Estimates, from a fitted model

For each compound: ML-estimated band-gap energy [electron volts]; ML-estimated volume per atom [Å³ per atom]; ML-estimated modulus of compression [GPa]; ML-estimated thermal conductivity [W m⁻¹ K⁻¹]
Sr7Ag2GeTe8Se2 = 1.33 31.1 38 0.48
Cu1.751Co0.309Zn1.02Ge0.57Si0.41Se4 = 1.58 21.6 69 1.8
Ge2H = 1.43 18.99 26 9
La(InSe2)3 = 1.06 26.4 50 0.58
La2Fe2P10O31 = 3.55 12.95 61 2.9
K3Se17Sb13 = 1.22 28.9 26 0.76
Na6Cd3Si8Pb3O25 = 4.17 13.26 73 1.5
Rb2WO8 = 3.52 16.43 26 0.9